Estimated by a model fitted to DFT

With estimated r2SCAN+rVV10, we obtain for Fe(110) on TiC(110) (rock salt structure) (remark: this method has passed no lab check, and failed one on pairs that react) a work of separation of 4.68 J m-2. With estimated r2SCAN+rVV10, we obtain for NbIr3(110) covered by PdCoO2(01-12) a work of separation of 3.23 J m-2.